# Machine-learning estimates (not calculations)

Task: estimate the ML-r²SCAN shifted to the HSE06 gap result for monoclinic Ag$_2$BiGdO$_{12}$Si$_4$ (P2$_1$/m).
Answer: theoretical maximum power conversion efficiency of a 0.5 μm thick solar cell from direct absorption 0.0 %

Task: estimate the ML-r²SCAN+rVV10 shifted to the HSE06 gap result for C7H3FO4Pb (P21/c).
Answer: theoretical maximum power conversion efficiency of a 0.5 μm thick solar cell from direct absorption 0.0 %

Q: What does ML-r²SCAN+rVV10 shifted to the HSE06 gap give for monoclinic Br$_4$CuKTl (P2$_1$/m)?
A: The theoretical maximum power conversion efficiency of a 0.5 μm thick solar cell from direct absorption is 27.2 %.

Q: What does ML-r²SCAN+rVV10 shifted to the HSE06 gap give for triclinic Cl$_{12}$Ge$_8$H$_4$MnN$_6$ (P-1)?
A: The theoretical maximum power conversion efficiency of a 0.5 μm thick solar cell from direct absorption is 0.2 %.

Q: What does ML-r²SCAN shifted to the HSE06 gap give for trigonal O$_6$PdSrTe (P312)?
A: The theoretical maximum power conversion efficiency of a 0.5 μm thick solar cell from direct absorption is 0.8 %.

Task: estimate the ML-r²SCAN+rVV10 shifted to the HSE06 gap result for triclinic In$_2$NaSSe$_3$Tl (P-1).
Answer: theoretical maximum power conversion efficiency of a 0.5 μm thick solar cell from direct absorption 11.8 %

Task: estimate the ML-r²SCAN shifted to the HSE06 gap+SOC result for orthorhombic BrCl$_2$LiPb (Amm2).
Answer: theoretical maximum power conversion efficiency of a 0.5 μm thick solar cell from direct absorption 1.1 %

Q: What does ML-r²SCAN+rVV10 shifted to the HSE06 gap give for RbSbSe2 (P21/m)?
A: The theoretical maximum power conversion efficiency of a 0.5 μm thick solar cell from direct absorption is 20.9 %.

Task: estimate the ML-r²SCAN shifted to the HSE06 gap result for monoclinic Ca$_2$O$_6$UV (P2$_1$/c).
Answer: theoretical maximum power conversion efficiency of a 0.5 μm thick solar cell from direct absorption 15.7 %

Q: What does ML-r²SCAN+U shifted to the HSE06 gap give for cubic CrF$_6$H$_8$N$_2$Na (Fm-3m)?
A: The theoretical maximum power conversion efficiency of a 0.5 μm thick solar cell from direct absorption is 0.0 %.

Q: What does ML-r²SCAN shifted to the HSE06 gap give for SrHBiS3 (R-3m)?
A: The theoretical maximum power conversion efficiency of a 0.5 μm thick solar cell from direct absorption is 7.1 %.

Q: What does ML-r²SCAN shifted to the HSE06 gap give for tetragonal F$_6$H$_4$LuNdSn (I4$_1$/a)?
A: The theoretical maximum power conversion efficiency of a 0.5 μm thick solar cell from direct absorption is 0.0 %.

Q: What does ML-r²SCAN shifted to the HSE06 gap give for Tl2RuF6 (C2/m)?
A: The theoretical maximum power conversion efficiency of a 0.5 μm thick solar cell from direct absorption is 4.2 %.

Task: estimate the ML-r²SCAN shifted to the HSE06 gap result for PbGaO(BO3) (Pnma).
Answer: theoretical maximum power conversion efficiency of a 0.5 μm thick solar cell from direct absorption 0.0 %

Task: estimate the ML-r²SCAN+U shifted to the HSE06 gap result for triclinic Ca$_8$Cr$_3$O$_{24}$RhV$_4$ (P-1).
Answer: theoretical maximum power conversion efficiency of a 0.5 μm thick solar cell from direct absorption 21.4 %

Q: What does ML-r²SCAN+U shifted to the HSE06 gap give for monoclinic InO$_{16}$P$_4$Sb$_3$ (Pm)?
A: The theoretical maximum power conversion efficiency of a 0.5 μm thick solar cell from direct absorption is 0.0 %.